Machine-learning estimates, not calculations

Q: What does ML-estimated r²SCAN+rVV10 give for Fd-3m C(110) on Immm RbO(001)?
A: The interfacial work of separation is 0.51 J m-2.

Task: estimate the ML-estimated r²SCAN+rVV10 result for cubic TlBr(110) grown on cubic Mg2Ge(111).
Answer: interfacial work of separation 0.63 J m-2

Task: estimate the ML-estimated r²SCAN+rVV10 result for Sc(0001) on TiSi-ended Ti5Si3(10−11) (Mn5Si3 structure) (remark: this method has passed no lab check, and failed one on pairs that react).
Answer: interfacial work of separation 3.15 J m-2

Q: What does ML-estimated r²SCAN+rVV10 give for tetragonal CuAl2(110) grown on cubic LiAlGe(110) (remark: this method failed a lab check: work of separation)?
A: The interfacial work of separation is 1.47 J m-2.

Task: estimate the ML-estimated r²SCAN+rVV10 result for hexagonal Co(0001) grown on cubic ThRh3(111).
Answer: interfacial work of separation 3.73 J m-2

Q: What does ML-estimated r²SCAN+rVV10 give for hexagonal MgMoN2(0001) grown on tetragonal SnO2(100)?
A: The interfacial work of separation is 2.4 J m-2.

Q: What does ML-estimated r²SCAN+rVV10 give for cubic FeNi3(111) grown on monoclinic XeF3(10-1) (remark: this method failed a lab check: work of separation)?
A: The interfacial work of separation is 2.9 J m-2.

Task: estimate the ML-estimated r²SCAN+rVV10 result for cubic HoMg(110) grown on orthorhombic Ti2Se(010).
Answer: interfacial work of separation 2.41 J m-2

Task: estimate the ML-estimated r²SCAN+rVV10 result for rhombohedral Ca2PI(0001) grown on cubic Xe(100).
Answer: interfacial work of separation 0.14 J m-2

Task: estimate the ML-estimated r²SCAN+rVV10 result for cubic LaAlO3(110) grown on rhombohedral SnSb2Te4(0001).
Answer: interfacial work of separation 0.36 J m-2

Q: What does ML-estimated r²SCAN+rVV10 give for cubic ScPd3(100) grown on tetragonal ThOS(001) (remark: this method failed a lab check: work of separation)?
A: The interfacial work of separation is 1.8 J m-2.

Q: What does ML-estimated r²SCAN+rVV10 give for the interface between Ce(111) and Mo2B(101) (CuAl2 structure) (remark: this method has passed no lab check, and failed one on pairs that react)?
A: The interfacial work of separation is 3.73 J m-2.

Q: What does ML-estimated r²SCAN+rVV10 give for P63/mmc TiSe(10-10) on Cmc21 BaMgF4(010) (remark: this method failed a lab check: work of separation)?
A: The interfacial work of separation is 0.26 J m-2.

Q: What does ML-estimated r²SCAN+rVV10 give for cubic PrCd(110) grown on cubic Au(100)?
A: The interfacial work of separation is 2.8 J m-2.

Q: What does ML-estimated r²SCAN+rVV10 give for tetragonal Ga2Te5(100) grown on tetragonal BaS3(101)?
A: The interfacial work of separation is 0.43 J m-2.

Q: What does ML-estimated r²SCAN+rVV10 give for hexagonal AlN(11-20) grown on monoclinic SnNb2O6(100)?
A: The interfacial work of separation is 1.2 J m-2.

Q: What does ML-estimated r²SCAN+rVV10 give for cubic VH2(111) grown on cubic Ac(110)?
A: The interfacial work of separation is 1.51 J m-2.

Q: What does ML-estimated r²SCAN+rVV10 give for hexagonal ZrTe(10-10) grown on orthorhombic CsS(101) (remark: this method failed a lab check: work of separation)?
A: The interfacial work of separation is 0.27 J m-2.

Task: estimate the ML-estimated r²SCAN+rVV10 result for Fm-3m Pd(100) on P63/mmc Zr2InN(10-10).
Answer: interfacial work of separation 3.32 J m-2

Task: estimate the ML-estimated r²SCAN+rVV10 result for tetragonal Zr3Si(100) grown on cubic ZnS(110) (remark: this method failed a lab check: work of separation).
Answer: interfacial work of separation 2.35 J m-2

Q: What does ML-estimated r²SCAN+rVV10 give for cubic LaTe(100) grown on rhombohedral Ni3C(10-14)?
A: The interfacial work of separation is 2.47 J m-2.

Q: What does ML-estimated r²SCAN+rVV10 give for cubic MgAg(100) grown on SiO2(100) (I-42d) (remark: this method failed a lab check: work of separation)?
A: The interfacial work of separation is 2.28 J m-2.

Task: estimate the ML-estimated r²SCAN+rVV10 result for rhombohedral LiPb(10-11) grown on tetragonal CaHI(001) (remark: this method failed a lab check: work of separation).
Answer: interfacial work of separation 0.31 J m-2

Q: What does ML-estimated r²SCAN+rVV10 give for tetragonal W5Si3(100) grown on rhombohedral RbDyS2(0001) (remark: this method failed a lab check: work of separation)?
A: The interfacial work of separation is 0.35 J m-2.